Surrogate-model predictions

crystal; symmetry; system; functional; remark; result
monoclinic HfO2; -; Mn-for-Hf substitution neighboring the Cu interstitial; surrogate HSE06 hybrid DFT; shallow levels aren't counted; transition level (3+/4+) above Ev 0.2 eV
CaF2; Fm-3m; Cd-for-Ca substitution neighboring the Cl interstitial; ML-predicted HSE06 hybrid DFT; -; binding energy Eb (positive = bound) for neutral defects 0.42 eV
anatase O2Ti; -; Al-for-Ti substitution neighboring a C-for-Ti substitution; ML-HSE06 hybrid DFT; -; binding energy Eb (positive = bound) for neutral defects 0.52 eV
zinc-blende InP; -; Li-for-In substitution neighboring the F interstitial; ML-HSE06 hybrid DFT; -; binding energy Eb (positive = bound) for Li_In^0 + F_i^+ -> (Li_In–F_i)^+ 1.3 eV
wurtzite GaN; P63mc; B-for-Ga substitution neighboring a Br-for-N substitution; ML-estimated HSE06 hybrid DFT; -; binding energy Eb (positive = bound) for neutral defects 1.29 eV
zinc-blende AsGa; -; Ta-for-Ga substitution neighboring a Ti-for-Ga substitution; ML-HSE06 hybrid DFT; shallow levels aren't counted; donor level (0/+) above Ev 0.96 eV
alpha-OSn; -; Ge-for-Sn substitution neighboring the O vacancy; ML-predicted HSE06 hybrid DFT; shallow levels aren't counted; transition level (0/2+) above Ev 0.28 eV
HfO4Zr; Pc; Cd-for-Hf substitution neighboring a Ti-for-Zr substitution, ordered mixed crystal; ML-predicted HSE06 hybrid DFT; -; binding energy Eb (positive = bound) for Cd_Hf^2- + Ti_Zr^- -> (Cd_Hf–Ti_Zr)^3- -0.13 eV
LiO3Ta; R3c; Ru_i diffusion, rhombohedral, 4+ charge state; ML-predicted HSE06 hybrid DFT; -; migration barrier 3.17 eV
B3 AlAs; -; Ba-for-Al substitution neighboring the As vacancy; estimated HSE06 hybrid DFT; -; binding energy Eb (positive = bound) for Ba_Al^- + V_As^- -> (Ba_Al–V_As)^2- 1.22 eV
wurtzite AlN; P63mc; Si-for-Al substitution neighboring a Zn-for-Al substitution; ML-HSE06 hybrid DFT; -; binding energy Eb (positive = bound) for Si_Al^+ + Zn_Al^0 -> (Si_Al–Zn_Al)^+ 0.16 eV
2H-MoS2; P63/mmc; B on Mo's site next to P on Mo's site; surrogate HSE06 hybrid DFT; -; binding energy Eb (positive = bound) for B_Mo^- + P_Mo^- -> (B_Mo–P_Mo)^2- 0.05 eV
h-BN; -; Sn-for-B substitution neighboring the Fe interstitial; ML-estimated HSE06 hybrid DFT; -; binding energy Eb (positive = bound) for Sn_B^- + Fe_i^+ -> (Sn_B–Fe_i)^0 2.24 eV
zinc-blende GaP; -; O-for-P substitution neighboring the O interstitial; ML-predicted HSE06 hybrid DFT; shallow levels aren't counted; transition level (-/+) above Ev 1.39 eV
low quartz (O2Si); -; Ag-for-Si substitution neighboring an As-for-Si substitution; surrogate HSE06 hybrid DFT; -; binding energy Eb (positive = bound) for Ag_Si^- + As_Si^+ -> (Ag_Si–As_Si)^0 1.67 eV
zinc-blende GeSi; -; Sb-for-Si substitution neighboring the H interstitial, ordered mixed crystal; ML-predicted HSE06 hybrid DFT; -; binding energy Eb (positive = bound) for Sb_Si^+ + H_i^- -> (Sb_Si–H_i)^0 0.55 eV